# Surrogate-model predictions for possibly hypothetical materials

Q: What does ML-r²SCAN+rVV10 give for amorphous Si₀.₆₃Al₀.₃₇OxNy (N/(N+O) = 0.28) (remark: a learned potential made the glass)?
A: The density is 2.78 g/cm^3.

Q: What does ML-r²SCAN+rVV10 give for amorphous Ta₀.₅₁Pb₀.₄₉O₁.₇₆₅ (remark: a learned potential made the glass)?
A: The density is 8.10 g/cm^3.

Q: What does ML-r²SCAN+rVV10 give for amorphous Hf41Zr36La17Si6 oxide (remark: a learned potential made the glass)?
A: The density is 7.05 g/cm^3.

Q: What does ML-r²SCAN+rVV10 give for amorphous Si₀.₇₄B₀.₁₉Al₀.₀₇O₁.₈₇ (remark: a learned potential made the glass)?
A: The density is 2.15 g/cm^3.

Task: estimate the ML-r²SCAN+rVV10 result for amorphous Sb₃Se₈₆Te₁₁ (remark: a learned potential made the glass).
Answer: density 4.49 g/cm^3

Task: estimate the ML-r²SCAN+rVV10 result for amorphous Sb₂₁Se₁₆Si₁₇Te₄₆ (remark: a learned potential made the glass).
Answer: density 4.85 g/cm^3

Q: What does ML-r²SCAN+rVV10 give for amorphous Te73Nb17Bi10 oxide (remark: a learned potential made the glass)?
A: The density is 5.71 g/cm^3.

Q: What does ML-r²SCAN+rVV10 give for amorphous Ge₃₂Sb₈Se₆₀ (remark: a learned potential made the glass)?
A: The density is 4.57 g/cm^3.

Task: estimate the ML-r²SCAN+rVV10 result for amorphous Si₀.₄₃Ti₀.₃₁Lu₀.₂₆O₁.₈₇ (remark: a learned potential made the glass).
Answer: density 4.54 g/cm^3

Task: estimate the ML-r²SCAN+rVV10 result for amorphous Al₀.₄₉Ge₀.₃₇Si₀.₁₄O₁.₇₅₅ (remark: a learned potential made the glass).
Answer: density 3.47 g/cm^3

Q: What does ML-r²SCAN+rVV10 give for amorphous Al₄₈Se₂₇Te₂₅ (remark: a learned potential made the glass)?
A: The density is 4.09 g/cm^3.

Q: What does ML-r²SCAN+rVV10 give for amorphous Si80Y20 oxynitride with 39% N (remark: a learned potential made the glass)?
A: The density is 3.27 g/cm^3.

Task: estimate the ML-r2SCAN result for Co₇₀Ga₁₁Hf₁₁P₈ glass (remark: a learned potential made the glass).
Answer: density 9.64 g/cm^3

Task: estimate the ML-r2SCAN result for Fe₇₇Nb₁₃P₁₀ glass (remark: a learned potential made the glass).
Answer: density 7.59 g/cm^3

Q: What does ML-r²SCAN+rVV10 give for amorphous W₀.₇₉Si₀.₁₃Nb₀.₀₈O₂.₈₃ (remark: a learned potential made the glass)?
A: The density is 4.88 g/cm^3.

Q: What does ML-r²SCAN+rVV10 give for amorphous Ag₂₉Ge₄₁Te₃₀ (remark: a learned potential made the glass)?
A: The density is 6.62 g/cm^3.

Task: estimate the ML-r²SCAN+rVV10 result for amorphous N52Ti48 oxide (remark: a learned potential made the glass).
Answer: density 3.67 g/cm^3

Q: What does ML-r2SCAN give for Al₂₅B₁₁Fe₆₄ glass (remark: a learned potential made the glass)?
A: The density is 6.16 g/cm^3.

Task: estimate the ML-r²SCAN+rVV10 result for amorphous Zn61La39 oxide (remark: a learned potential made the glass).
Answer: density 5.94 g/cm^3

Q: What does ML-r2SCAN give for Rh₀.₈Al₀.₂ glass (remark: a learned potential made the glass)?
A: The density is 8.85 g/cm^3.

Q: What does ML-r²SCAN+rVV10 give for amorphous As₂₃Ga₂₂S₅₅ (remark: a learned potential made the glass)?
A: The density is 3.39 g/cm^3.

Task: estimate the ML-r2SCAN result for Al₁₈Mo₆₀Ti₂₂ glass (remark: a learned potential made the glass).
Answer: density 7.56 g/cm^3

Task: estimate the ML-r²SCAN+rVV10 result for amorphous Si50Sr42Ca8 oxide (remark: a learned potential made the glass).
Answer: density 3.50 g/cm^3

Task: estimate the ML-r²SCAN+rVV10 result for amorphous In₀.₄₈Al₀.₃₁Hf₀.₂₁O₁.₆₀₅ (remark: a learned potential made the glass).
Answer: density 6.53 g/cm^3

Task: estimate the ML-r²SCAN+rVV10 result for amorphous Li₄₁S₁₆Sb₂₅Te₁₈ (remark: a learned potential made the glass).
Answer: density 4.50 g/cm^3

Task: estimate the ML-r²SCAN+rVV10 result for Ni₁₂Sn₈₈ glass (remark: a learned potential made the glass).
Answer: density 6.42 g/cm^3

Task: estimate the ML-r2SCAN result for amorphous B₄₅Mo₅₅ (remark: a learned potential made the glass).
Answer: density 8.39 g/cm^3

Q: What does ML-r²SCAN+rVV10 give for amorphous Y₀.₆₉Al₀.₃₁O₁.₅ (remark: a learned potential made the glass)?
A: The density is 4.62 g/cm^3.

Task: estimate the ML-r²SCAN+rVV10 result for amorphous Ta₀.₅₅W₀.₃Ti₀.₁₅O₂.₅₇₅ (remark: a learned potential made the glass).
Answer: density 6.33 g/cm^3

Task: estimate the ML-r²SCAN+rVV10 result for amorphous Ti₀.₇₃Si₀.₂Al₀.₀₇O₁.₉₆₅ (remark: a learned potential made the glass).
Answer: density 3.46 g/cm^3

Task: estimate the ML-r²SCAN+rVV10 result for amorphous Ge50In16As20Se14 (remark: a learned potential made the glass).
Answer: density 5.45 g/cm^3

Q: What does ML-r²SCAN+rVV10 give for amorphous Ta₀.₈₂Zr₀.₁₂Hf₀.₀₆O₂.₄₁ (remark: a learned potential made the glass)?
A: The density is 7.45 g/cm^3.